GeF4 [I-43m], (100) surface by ML-r2SCAN+D4 => surface energy 0.06 J/m²
BiMgAuTe3(2 0 1) [P2_1/m, no. 11] by ML-r2SCAN+rVV10 => surface energy 0.35 J/m²
SmMn4Co8(3 0 1) [I4/mmm, no. 139] by ML-r2SCAN meta-GGA => surface energy 2.03 J/m²
CeMoB4(2 1 1) [Pbam, no. 55] by ML-r2SCAN+rVV10 => surface energy 2.65 J/m²
Co3Cu4(0001) [R-3m, no. 166] by ML-r2SCAN meta-GGA => surface energy 1.57 J/m²
Mg2HfTi(0001) [R3m, no. 160] by ML-r2SCAN meta-GGA => surface energy 0.88 J/m²
MgSn2P2(10-14) [R-3m, no. 166] by ML-r2SCAN meta-GGA => surface energy 0.36 J/m²
Sn8Au3(1 1 0) [I4/mmm, no. 139] by ML-r2SCAN meta-GGA => surface energy 0.45 J/m²